{"compound": "amorphous Si96Al4 oxynitride with 26% N", "method": "ML-hybrid DFT (HSE06)", "remark": "a learned potential made the glass", "predicted band gap E_g including band-tail states [eV]": 4.86}
{"compound": "amorphous Se₄₇Si₃₃Te₂₀", "method": "ML-r²SCAN+D3", "remark": "a learned potential made the glass", "predicted bandgap without tail states [eV]": 1.96}
{"compound": "amorphous Se₄₃S₂₉Ge₂₃Sb₅", "method": "ML-r²SCAN+D3", "remark": "a learned potential made the glass", "predicted bandgap without tail states [eV]": 1.95}
{"compound": "amorphous As₆₉Sb₂₆Ge₅", "method": "ML-r²SCAN+D3", "remark": "a learned potential made the glass", "predicted bandgap without tail states [eV]": 1.20}
{"compound": "amorphous Ta₂O₅-GeO₂-TiO₂-SrO (29.9 mol% Ta₂O₅, 16.9 mol% TiO₂ and 15.6 mol% SrO, balance GeO₂)", "method": "ML-DFT (r2SCAN)", "remark": "a learned potential made the glass", "predicted band gap E_g including band-tail states [eV]": 3.54}
{"compound": "amorphous Al₂O₃-La₂O₃-SiO₂ (34.8 mol% La₂O₃ and 26.1 mol% SiO₂, balance Al₂O₃)", "method": "ML-hybrid DFT (HSE06)", "remark": "a learned potential made the glass", "predicted band gap E_g including band-tail states [eV]": 5.39}
{"compound": "amorphous Si19Sb15Te41Se25", "method": "ML-r²SCAN+D3", "remark": "a learned potential made the glass", "predicted bandgap without tail states [eV]": 1.48}
{"compound": "amorphous SrO/Y₂O₃-doped SiO₂ (8.4 mol% SrO and 5.3 mol% Y₂O₃)", "method": "ML-DFT (r2SCAN)", "remark": "a learned potential made the glass", "predicted band gap E_g including band-tail states [eV]": 4.66}
{"compound": "amorphous Sb₃₆S₂₉Ge₁₆Al₁₃Se₆", "method": "ML-hybrid DFT (HSE06)", "remark": "a learned potential made the glass", "predicted bandgap without tail states [eV]": 1.71}
{"compound": "amorphous Sr54Si46 oxynitride with 25% N", "method": "ML-hybrid DFT (HSE06)", "remark": "a learned potential made the glass", "predicted band gap E_g including band-tail states [eV]": 3.74}
{"compound": "amorphous Y₂O₃-doped SiO₂ (17.6 mol% Y₂O₃)", "method": "ML-hybrid DFT (HSE06)", "remark": "a learned potential made the glass", "predicted band gap E_g including band-tail states [eV]": 5.84}
{"compound": "amorphous Ge82Ti18 oxide", "method": "ML-hybrid DFT (HSE06)", "remark": "a learned potential made the glass", "predicted band gap E_g including band-tail states [eV]": 4.79}
{"compound": "amorphous Ti58Si42 oxide", "method": "ML-hybrid DFT (HSE06)", "remark": "a learned potential made the glass", "predicted band gap E_g including band-tail states [eV]": 4.29}
{"compound": "amorphous Si₀.₇Y₀.₃O₁.₆₄N₀.₁₄", "method": "ML-DFT (r2SCAN)", "remark": "a learned potential made the glass", "predicted band gap E_g including band-tail states [eV]": 4.11}
{"compound": "amorphous Al₂O₃/La₂O₃-doped SiO₂ (13.9 mol% Al₂O₃ and 7.3 mol% La₂O₃)", "method": "ML-hybrid DFT (HSE06)", "remark": "a learned potential made the glass", "predicted band gap E_g including band-tail states [eV]": 5.70}
{"compound": "amorphous Al55Ge37Ti8 oxide", "method": "ML-hybrid DFT (HSE06)", "remark": "a learned potential made the glass", "predicted band gap E_g including band-tail states [eV]": 4.71}